These calculated values have been blurred a little, so none is exact.

The approximate DFT-HSE06 value of the metastable (−/2−) CTL below the CBM for germanium at the lanthanum position complexed with nitrogen at the oxygen position in A-lanthanum oxide (remark: the host may rearrange around Ge_La–N_O(-2)) is about 2.0 eV.
Q: What is the approximate DFT-r2SCAN ΔEm for 3D migration for interstitial nickel diffusion in SiC (silicon carbide) (F4̄3m, 3C, net charge 0)? A: about 2.77 eV.
Method: approximate DFT-HSE06; property: binding energy of the complex (positive if bound) for neutral pair from neutral constituents; structure: scandium at the hafnium position complexed with tungsten at the hafnium position in monoclinic hafnium oxide; value: about 3.2 eV.
The short answer is that the approximate DFT-r2SCAN solute-vacancy binding energy (positive = attractive) for the titanium–vacancy pair moving on the nickel sublattice in Ni (nickel) (Fm3̄m, fcc) is 0.1 eV.
Entry for Pnma YCuS2(001) on Pnnm InS(010): approximate r2SCAN+rVV10 work of separation = 0.45 J/m².
System: Na as an interstitial at the interface of Si0.5Ge0.5 on Si(110) (1.19×10¹⁴ per cm²) (remark: the alloy is an ordered stand-in); functional: approximate DFT-r2SCAN; energy of segregation from the silicon interior to the interface: about -0.3 eV.
The entry for B migration by the vacancy mechanism in Ge (Fd-3m, diamond-cubic, on Ge's site, paired with a vacancy of Ge, charge -1) (remark: At the lowest form or the saddle a carrier is only weakly bound, and spreads over much of the supercell) records the approximate DFT-r2SCAN highest transition state energy for dopant hopping as 2.35 eV.
For the 2D heterostructure PtTeS/phosphorene (remark: unreliable, as it has next to no gap; this method failed a lab check: barrier for holes), we find the approximate r2SCAN+rVV10 with HSE06 band edges valence band offset ΔEv (positive if lower in PtTeS) to be about 1.0 eV.
Note that the approximate DFT-r2SCAN highest transition state energy for dopant hopping for the germanium–vacancy pair moving on the silicon sublattice in Si (silicon) (Fd3̄m, diamond-cubic, net charge 0) is about 0.52 eV.
Approximate DFT-r2SCAN puts the (0/−) CTL above the VBM for nitrogen at the oxygen position complexed with nitrogen at the oxygen position in Cu₂O (cuprous oxide) (Pn3̄m) at 0.7 eV.
For Si-site In at the junction of amorphous Ti₀.₃₃(Si,Ge)0.67 with Si₀.₅Ge₀.₅ (sample no. 4, layer 2, site no. 1, local environment: 1 Ge, 3 Si), the approximate r2SCAN (VASP, unrelaxed, k points: 2, spin orbit: False) ΔΦBn is about 0.4 eV.
The predicted rigid work of separation for a film of crystalline MoWN₂ on a-ZrO₂ (remark: a learned potential made the glass), using approximate DFT-r2SCAN, is about 1.8 J/m².
Question: For P in place of As at the interface of AlAs on GaAs(001) (1.56×10¹⁴ per cm²), what is the relative energy when substituting for As in the first GaAs atomic layer (main interface site = 0) in approximate DFT-HSE06? Answer: about 0.0 eV.
Going by approximate DFT-r2SCAN, the (2+/0) CTL above the VBM for a vacancy of Te next to a vacancy of Te in ZnTe (F-43m) (remark: v_Te–v_Te can rearrange into a lower defect) should be 0.1 eV.
At the approximate PBE0 level, the (2+/+) CTL below the CBM for F on O's site next to W on In's site in InGaZnO4 (P2/m, an ordered alloy) (remark: at or just beyond a band edge in HSE06) is 0.58 eV.
Here the dopant segregation energy referenced to the bulk for substitutional In on Si site 1 (3 Ti, 2 Ge and 1 Si neighbors) in plane 1 of the amorphous Ti₀.₆₂(Si,Ge)0.38/Si₀.₅Ge₀.₅ interface (sample 3) is given by approximate r2SCAN (VASP, relaxed) as about -1.0 eV.
